Properties predicted by machine learning for real and hypothetical materials (not first-principles results).

Formula & Space group & Theory & Plasma frequency [eV] \\
\hline
orthorhombic Sr4SiGa3 & Pmm2 & ML-r2SCAN meta-GGA & 2.4 \\
Hf3Ti5Zn4Cu4 & Imm2 & ML-r2SCAN meta-GGA & 2.0 \\